Estimates, from a fitted model

Re: ML-estimated transverse sound velocity of Al2Cl (space group Fd-3m)
It's 3.08 km/s.